{"compound": "Mg7MnV2O10", "space_group": "#12", "method": "ML-r2SCAN+U", "hole mass [m_e]": 10}
{"compound": "Ti2RhCu2", "space_group": "#129", "system": "(001) face", "method": "ML-RPBE", "adsorption energy of H by RPBE [eV]": -0.3}
{"compound": "amorphous Fe–Nb–B alloy (74 at.% Fe, 8 at.% Nb and 18 at.% B)", "method": "ML-r²SCAN", "remark": "a learned potential made the glass", "formation energy [eV/atom]": 0.0}
{"compound": "InP/Cd0.5625Zn0.4375Se interface grown on Ge0.875Sn0.125(110)", "method": "ML-HSE06 with spin–orbit coupling", "remark": "this method failed a lab check", "electron barrier from the first layer into the second [eV]": -0.2}
{"compound": "trigonal CaMg2N2(10-11) grown on trigonal Ag2BaS2(10-11)", "method": "ML-r2SCAN+rVV10 with HSE06 band edges", "valence offset (film less substrate) [eV]": 0.7}
{"compound": "GaSiAlSe", "space_group": "#156", "method": "ML-r2SCAN+rVV10", "shear modulus [GPa]": 34}
{"compound": "ScAs in contact with AlN(000-1)", "method": "ML-r2SCAN with HSE06 band edges", "remark": "this method failed a lab check", "electron barrier [eV]": 2.4}
{"compound": "Ag8SiS6", "space_group": "#31", "method": "ML-r²SCAN", "electronic permittivity": 7.7}
{"compound": "Mg0.9375Zn0.0625S/Al0.4375In0.5625P interface grown on Ge(001)", "method": "ML-HSE06 with spin–orbit coupling", "remark": "this method failed a lab check", "hole barrier from the first layer into the second [eV]": -1.9}
{"compound": "UPt3", "space_group": "P63/mmc", "system": "Pt and U on each other's sites, charge: 0", "method": "ML-r²SCAN", "energy to exchange two nearby atoms [eV]": 3.6}
{"compound": "K2Ge(IO3)6", "space_group": "#148", "method": "ML-HSE", "estimated band gap [eV]": 4.7}
{"compound": "a-HfO2 covered by crystalline MgTaN2", "method": "ML-r²SCAN", "remark": "a learned potential made the glass", "unrelaxed work of separation [J/m²]": 2.3}